Surrogate-model predictions

compound  method  remark  W$_{sep}$ [J m-2]
Nb$_{2}$B$_{3}$(010)/cubic ZnS(110) interface  ML-estimated r2SCAN+rVV10  this method failed a lab check: work of separation  2.18
cubic TaN(100)/Nb$_{3}$B$_{2}$(110) interface  ML-estimated r2SCAN+rVV10  -  3.97
PdSe$_{2}$(001)/SrHBr(001) interface  ML-estimated r2SCAN+rVV10  -  0.41
YZn(111)/FeAl$_{3}$Si$_{2}$(001) interface  ML-estimated r2SCAN+rVV10  -  3.04
Pd$_{2}$Si(10$\bar{1}$0)/MnPd(101) interface  ML-estimated r2SCAN+rVV10  -  3.06
Y$_{2}$C$_{3}$(110)/YGe(010) interface  ML-estimated r2SCAN+rVV10  -  2.05
Cu$_{2}$SiSe$_{3}$(010)/Ag$_{2}$O(110) interface  ML-estimated r2SCAN+rVV10  -  0.91
I4/mcm Nb5Ge3(110) on Fm-3m YH2(110)  ML-estimated r2SCAN+rVV10  -  2.26